# Estimates from a network trained on simulations

ML-r2SCAN predicts that Sr3Au2Ga4 (C2/m) has a ρλ product along the best axis of 14.5 ×10⁻¹⁶ Ω m².
ML-r2SCAN predicts that Zn2Ag3Ga3 (Pmmm) has a visible light transmittance of a 10 nm film of 17.5 %.
ML-r2SCAN shifted to the HSE06 gap gives RbTlYF6 (P-31c) an ordinary index n_o at 589 nm (E ⊥ c) of 1.51.
ML-r2SCAN predicts that GdHf6ScN6O6 (C2/c) (temperature: 300 K) has an upper cut-off frequency enclosing 90% of the integrated spectral thermal conductivity κ(ω) of 213 1/cm.